# Surrogate-model predictions for real and hypothetical materials (not calculations)

formula  symmetry  method  estimated VBM–CBM gap [eV]
MgSc2Cu6NiB6Mo2  R-3m  ML-vdW-DF3-opt2  0.00